Properties predicted by machine learning for known or invented materials

At the ML-r2SCAN+rVV10 level, BaCuGeSr [R3m, no. 160] shows a plasma frequency of 2.5 eV. According to ML-r2SCAN, CaDy8Ni7Pb8 [P63/mmc, no. 194] has a plasma frequency of 2.1 eV. At the ML-r2SCAN level, NaNp2PdS4 [Cmcm, no. 63] shows a plasma frequency of 1.1 eV. According to ML-r2SCAN, IrMgSi [Pnma, no. 62] has a plasma frequency of 4.3 eV.